trigonal Ba1 O6 Sb2 [P-31m, trigonal], H interstitial defect | an ML model of the study of a defect (r2SCAN, against HSE06's band edges, with one trapped carrier's self-interaction removed) (remark: further charges may be stable) | E_form (mid-gap Fermi level, growth conditions favoring the defect): -0.08 eV
HgCdTeSe [R3m], Ba on Hg's site, in the growth that favours it most | ML-r2SCAN+rVV10 with HSE06 band edges (remark: further charges may be stable) | E_form (EF at midgap): 1.66 eV